crystal; symmetry; case; method; remark; result
CsRbZnSiTe4; Fdd2; (0 1 0) face; ML-r2SCAN meta-GGA; -; surface formation energy 0.13 J m⁻²
CaY2Te4; P2/m; -; ML-r2SCAN+rVV10; -; κL (avg., isotopically pure, 300 K, r2SCAN-BTE) 3.9 W/(m·K)
CrInO4; I4_1md; -; ML-HSE06 hybrid DFT; -; estimated VBM–CBM gap 1.00 eV
orthorhombic RuSb2(010)/rhombohedral In6WO12(0001) stack; -; -; ML-r2SCAN+rVV10 with HSE06 band edges; -; valence band offset (RuSb2 relative to In6WO12) 2.79 eV
non-crystalline ZrGeBN (atomic ratio Zr:Ge:B:N = 47:11:4:38); -; -; ML-r2SCAN meta-GGA; a learned potential made the glass; formation energy -1.26 eV/atom
Pb(110)/1L-GaTe; -; -; ML-r2SCAN+rVV10 with HSE06 band edges; this method failed a lab check; ΦBn 0.43 eV
In0.5Al0.4375Ga0.0625P/In0.125Al0.6875Ga0.1875As0.4375Sb0.5625 on a (110) Ge substrate; -; -; ML-HSE06 with spin–orbit coupling; this method failed a lab check; valence band offset (In0.5Al0.4375Ga0.0625P relative to In0.125Al0.6875Ga0.1875As0.4375Sb0.5625) -1.22 eV
niobium; -; Mg at infinite dilution; ML-r2SCAN meta-GGA; -; solution energy referenced to the solute's elemental chemical potential 0.73 eV
Mg2Ge3Cr(PO4)6; R3; -; ML-r2SCAN+U; -; mh* 21.4 m0
CdPbS2; Pna21; Cd on S's site; ML-r2SCAN with HSE06 band edges; further charges may be stable; charge-state transition level (-/0) referenced to the VBM 2.04 eV
Sr2GeSiN4; I-4; N monovacancy; ML-DD-RSH-CAM; further charges may be stable; charge-state transition level (0/+) referenced to the VBM 3.50 eV
Zn3Te2S; P21; (10-1) surface, from the bulk band edges; ML-r2SCAN+rVV10; -; ionization potential (IP) 5.56 eV
barium orthotellurate; R-3; substitutional P impurity at the Te site; an ML model of the study of a defect (r2SCAN+rVV10, against HSE06's band edges, with one trapped carrier's self-interaction removed); further charges may be stable; E_f(defect) at EF = (EV + EC)/2 for the most favorable chemical potentials 2.18 eV
RuGa2Al; P42nm; -; ML-r2SCAN meta-GGA; -; mh* 0.37 m0
non-crystalline BC:H (44 at.% B, 33 at.% C and 23 at.% H, density 2.208 g/cm³); -; -; ML-r2SCAN+rVV10; a learned potential made the glass; Young's modulus of elasticity 255 GPa
Ge/AlAs1−xPx (x = 0.5) on a (110) Si0.71875Ge0.28125 substrate; -; -; ML-HSE06 with spin–orbit coupling; this method failed a lab check; conduction band offset (AlAs0.5P0.5 relative to Ge) -0.21 eV
AlxGa1−xAs (x = 0.6875)/In0.125Al0.5625Ga0.3125P on a (110) InP substrate; -; -; ML-HSE06 with spin–orbit coupling; this method failed a lab check; conduction band offset (In0.125Al0.5625Ga0.3125P relative to Al0.6875Ga0.3125As) -0.26 eV
CH10AlClN2O6P2; Cmcm; Cl monovacancy; ML-HSE06 hybrid DFT; further charges may be stable; charge-state transition level (-/0) referenced to the VBM 5.74 eV
GaN/a-Ge0.6Sc0.4O1.1N0.47 interface; -; -; ML-r2SCAN with hybrid band edges; "a learned potential made the glass; this method failed a lab check"; conduction-band offset ΔEc (Ge0.6Sc0.4O1.1N0.47 minus GaN) 1.15 eV
Ba2Ca3MnN5; P2_12_12_1; -; ML-HSE06 hybrid DFT; -; electronic dielectric constant 5.82
non-crystalline AsSe8S; -; -; ML-r2SCAN+D3; a learned potential made the glass; estimated electronic gap not counting tail states 1.65 eV
KTlHgSnTe4; I222; -; ML-r2SCAN+rVV10; -; E_f -0.48 eV/atom
La2S2Se; R-3m; -; ML-r2SCAN+D4; -; shear modulus μ 16.3 GPa
non-crystalline CuSbS (atomic ratio Cu:Sb:S = 26:59:15); -; -; ML-r2SCAN+D3; a learned potential made the glass; formation energy -0.22 eV/atom